monoclinic Sr2Mg2Zn3 (C2/m, #12) was studied in ML-r²SCAN, where its G equals 16.8 GPa.
hexagonal CoZn2Ge (P63/mmc, #194) was studied in ML-r²SCAN, where its predicted band gap Eg equals 0.00 eV.
rhombohedral RhF3 (11-20) with a monoclinic HgCdO2 (100) overlayer was studied in ML-r2SCAN+rVV10 (remark: this method failed a lab check), where its work of separation (WoS) equals 1.42 J/m2.
Within ML-r2SCAN+rVV10, monoclinic rubidium lanthanum tungstate (C2/m, #12) is found to have a K0 of 91 GPa.
Within ML-r²SCAN, dilute-limit Sc incorporation in niobium is found to have a solution energy E_sol (elemental solute reference) of 0.56 eV.
Within ML-r²SCAN, the trigonal V2W6Mo (10-12) surface (P-3m1, #164) is found to have a surface energy γ of 3.55 J/m2.
Within ML-HSE, the cubic InTaF6 (100) surface (Fm-3m, #225) (from the bulk band edges) is found to have an ionization energy of 7.81 eV.
Within ML-r2SCAN+rVV10 with HSE06 band edges, Pb(111) on MgSiN2(100) (β-NaFeO2 structure) is found to have an n-SBH of 3.25 eV.